Rough figures, taken from calculations and perturbed at random.

Turning to Ga on Si's site next to Ga on Si's site in alpha-quartz SiO2 (P3221) (remark: the host may rearrange around Ga_Si–Ga_Si(+1)), the approximate PBE0 donor level (0/+) above Ev amounts to about 0.1 eV.
The approximate r2SCAN meta-GGA value of the free energy of solute segregation to grain boundaries for nickel in cobalt at 400 K is -0.38 eV.
If you need the impurity segregation energy (interface minus bulk Si₀.₅Ge₀.₅) for In substituting for Ge or Si at the Si₀.₅Ge₀.₅/Si(111) heterointerface (sheet concentration of 0.65×10¹⁴ atoms/cm²) (remark: the alloy is an ordered stand-in), approximate r2SCAN meta-GGA gives 0.01 eV.
The approximate HSE06 hybrid DFT functional places the band offset VBM(Ge) − VBM(Si₀.₂₅Ge₀.₇₅) for the interface of Ge on Si0.25Ge0.75(001) (remark: the alloy is an ordered stand-in) at about 0.15 eV.
Next is the (N_O + Va_O) complex in m-ZrO₂ (remark: N_O–v_O(+6) may not be converged), where approximate HSE06 hybrid DFT puts the transition level (4+/6+) below Ec at 4.06 eV.
We report the approximate HSE06 hybrid DFT donor level (0/+) below Ec for the (Hf_Si + Hf_Si) complex in alpha-quartz SiO₂ (#154) as 7.12 eV.
Entry for Mg₀.₅Si₀.₅O₀.₉₁N₀.₃₉ on a GaN substrate (remark: a learned potential made the glass): approximate r2SCAN with hybrid band edges valence-edge offset (hole barrier) = 0.45 eV.
For reference, the approximate r2SCAN meta-GGA free energy of solute segregation to grain boundaries for Ti in W at 800 K is about -0.02 eV.
Question: For the (Fᵢ + Fᵢ) complex in Si, what is the binding energy for Fᵢ• + Fᵢ• ⇌ (Fᵢ–Fᵢ)•• (isolated defects minus complex) in approximate r2SCAN meta-GGA? Answer: about -0.01 eV.
